Task: estimate the ML-r2SCAN meta-GGA result for Sc2ReOs5B2 in #127.
Answer: B0 288 GPa